ML estimates for materials that may not exist:

Ba8Zn2In3 (P2/m) | ML-DFT-r2SCAN | shear modulus: 8.4 GPa
Ac4Si2AsO8Br (P21/m) | ML-r2SCAN+rVV10 | hole mass: 1.48 m_e
AlZn3Rh4 (Im-3m) | ML-DFT-r2SCAN | bulk modulus: 204 GPa
Hg in Ta at 700 K | ML-DFT-r2SCAN | free energy of segregation to grain boundaries: -0.49 eV
Cd3Se2S (Cc) | ML-r2SCAN+rVV10 | hole mass: 0.82 m_e
amorphous Si44Ta30Cu26 oxide | ML-DFT-r2SCAN (remark: a learned potential made the glass) | predicted gap with tail states: 3.38 eV
In2MgLa3(01-11) (P-3m1) | ML-DFT-r2SCAN | adsorption energy of NH3 by r2SCAN: -0.95 eV
FeGaMn6AsO13 (Cm) | ML-r2SCAN+U | predicted band gap: 0.84 eV